Formula & Space group & Case & Method & Remark & Result \\
\hline
(0001)-oriented rhombohedral B12 K3 Li2 N20 surface & R$\bar{3}$m, #166 & - & ML-r2SCAN & - & surface energy 0.2 J/m2 \\
monoclinic zinc nickel chromium oxide (ZnNiCr$_{4}$O$_{8}$) & Cm, #8 & - & ML-r²SCAN+U & - & estimated E$_{g}$ 2.5 eV \\
orthorhombic intermetallic Sr$_{2}$Cu$_{3}$In$_{6}$ & Pmm2, #25 & - & ML-r2SCAN & - & bulk elastic modulus 55 GPa \\
triclinic dysprosium zirconium oxide (Dy$_{4}$Zr$_{3}$O$_{12}$) & P$\bar{1}$, #2 & (111) surface plane & ML-r2SCAN & - & E$_{ads}$(Cl) from r2SCAN 0.3 eV \\
amorphous Hf41B35Ti14Al10 oxide & - & - & ML-r²SCAN+rVV10 & a learned potential made the glass & formation energy per atom -3.2 eV atom⁻¹ \\
triclinic hafnium zirconium oxide (Hf$_{7}$ZrO$_{16}$) & P$\bar{1}$, #2 & $\mathrm{Mg_{Zr}}$ center & ML-r²SCAN with HSE06 band edges & further charges may be stable & (0/1−) acceptor level above the valence band 1.0 eV \\
(110)-oriented tetragonal Al6 As4 Cd2 Na4 S13 surface & I$\bar{4}$2m, #121 & - & ML-r2SCAN & - & valence band maximum below the vacuum level 4.9 eV \\
Zr2Al2CuPd & Amm2 & - & ML-r2SCAN & - & intraband plasma frequency 2.9 eV \\
amorphous Sb19As26S55 & - & - & ML-r²SCAN+D3 & a learned potential made the glass & estimated E$_{g}$ excluding tail states 1.9 eV \\
hexagonal lanthanum platinum boride (LaPt$_{4}$B) & P6/mmm, #191 & - & ML-r²SCAN, quasi-harmonic to first order & - & average linear CTE at 300 K (r2SCAN) 10 ppm/K \\
amorphous bismuth-germanium-silicon (52 at.% Bi, 10 at.% Ge and 38 at.% Si) & - & - & ML-r²SCAN+rVV10 & a learned potential made the glass & formation energy per atom 0.2 eV atom⁻¹ \\
amorphous Ge36As20Si6Se38 & - & - & an ML model of a learned potential & - & volumetric mass density 4.5 g cm⁻³ \\
orthorhombic F3 I1 Sn2 & P2$_{1}$2$_{1}$2$_{1}$, #19 & - & ML-r²SCAN+rVV10 & - & E$_{form}$ -2.0 eV atom⁻¹ \\
Li2BeSiS4 & I-4 & Be vacancy & ML-HSE06 & further charges may be stable & (0/1−) acceptor level above the valence band 1.4 eV \\
cubic lutetium cadmium oxide (Lu$_{2}$CdO$_{4}$) & Fd$\bar{3}$m, #227 & - & ML-r2SCAN & - & average lattice thermal conductivity κ$_{L}$ at 300 K without isotope scattering (Boltzmann transport equation, r2SCAN) 13 W m⁻¹ K⁻¹ \\
film of crystalline IrNi on a-HfO$_{2}$ & - & - & ML-r2SCAN & a learned potential made the glass & rigid work of separation 1.6 J/m2 \\